Surrogate-model predictions for materials that may not exist (not simulated directly):

We ran ML-HSE06 with spin–orbit coupling on the interface of Ga0.625Al0.375As with AlSb0.3125As0.6875, strained to InP (001) and found that its predicted band gap of Al0.375Ga0.625As is 1.18 eV.
When the interface of In0.25Ga0.75As0.1875Sb0.8125 with In0.1875Ga0.8125As0.25Sb0.75, strained to Al0.0625Ga0.9375Sb (001) is calculated with ML-HSE06 with spin–orbit coupling, the predicted band gap of In0.25Ga0.75As0.1875Sb0.8125 is 0.314 eV.
When Ge/Si0.96875Sn0.03125 on GaAs(001) is calculated with ML-HSE06 with spin–orbit coupling, the predicted band gap of Ge is 0.71 eV.
We ran ML-HSE06 with spin–orbit coupling on In0.1875Ga0.8125P/AlAs0.4375P0.5625 on GaAs(001) and found that its predicted band gap of In0.1875Ga0.8125P is 1.85 eV.
When the interface of AlSb0.75As0.25 with Hg0.5625Zn0.4375S0.375Te0.625, strained to InAs (110) is calculated with ML-HSE06 with spin–orbit coupling, the predicted band gap of AlAs0.25Sb0.75 is 1.48 eV.
When the interface of ZnTe with Hg0.125Mg0.875S0.6875Te0.3125, strained to GaSb (001) is calculated with ML-HSE06 with spin–orbit coupling, the predicted band gap of ZnTe is 1.96 eV.
When the interface of GaN with Al0.8125In0.1875N, strained to Al0.5625Ga0.4375N (10−10) is calculated with ML-HSE06 with spin–orbit coupling, the predicted band gap of GaN is 3.39 eV.
We ran ML-HSE06 with spin–orbit coupling on the interface of InP0.6875As0.3125 with In0.3125Al0.5Ga0.1875As, strained to InAs (001) and found that its predicted band gap of InAs0.3125P0.6875 is 0.77 eV.
We ran ML-HSE06 with spin–orbit coupling on ZnTe/CdS0.5Se0.5 on GaSb(001) and found that its predicted band gap of ZnTe is 1.98 eV.
When the interface of Sn0.125Si0.875 with GaP0.3125As0.6875, strained to GaAs0.5625P0.4375 (001) is calculated with ML-HSE06 with spin–orbit coupling, the predicted band gap of Si0.875Sn0.125 is 0.84 eV.
When Al0.6875Ga0.3125As/Al0.25Ga0.75As on AlP(001) is calculated with ML-HSE06 with spin–orbit coupling, the predicted band gap of Al0.6875Ga0.3125As is 1.62 eV.
We ran ML-HSE06 with spin–orbit coupling on the interface of In0.9375Al0.0625As0.875Sb0.125 with Al0.9375In0.0625As, strained to GaAs (001) and found that its predicted band gap of In0.9375Al0.0625As0.875Sb0.125 is 0.278 eV.